Approximate values from a learned model for materials that may not exist (not simulated directly)

Calculations on the (102) surface of AmMnPN (P4/nmm) with ML-DFT (r2SCAN) yield a work function φ of 3.56 eV.
Calculations on a-SiO2/a-HfO2 (Ag oxide layer, 10.9×10¹⁴ cations cm⁻²) with ML-DFT (r2SCAN) (remark: a learned potential made the glass; this method failed a lab check; the HfO2 is largely crystalline) yield a threshold voltage shift ΔVth of -0.945 V.